Estimated by a model fitted to DFT

α-aluminum(III) oxide, V_O-Cu_i complex by ML-predicted HSE06 hybrid DFT (remark: shallow levels aren't counted) => transition level ε(1-/3-) measured from the VBM 8.02 eV
AlN (aluminium nitride), As_N-V_N complex by ML-predicted HSE06 hybrid DFT (remark: shallow levels aren't counted) => transition level ε(1-/2-) measured from the VBM 5.37 eV
baddeleyite-type hafnium(IV) oxide, As_O-Sc_Hf complex by ML-estimated HSE06 hybrid DFT (remark: shallow levels aren't counted) => transition level ε(6+/4+) measured from the VBM 1.11 eV
monoclinic zirconium(IV) oxide, La_Zr-Re_Zr complex by ML-predicted HSE06 hybrid DFT (remark: shallow levels aren't counted) => transition level ε(1-/2-) measured from the VBM 4.9 eV
4H-SiC [P63mc], As on Si's site next to Sr on Si's site by estimated HSE06 hybrid DFT (remark: shallow levels aren't counted) => transition level ε(2+/1+) measured from the VBM 0.15 eV
GaN (gallium mononitride), In_Ga-Si_N complex by estimated HSE06 hybrid DFT (remark: shallow levels aren't counted) => transition level ε(5+/3+) measured from the VBM 0.17 eV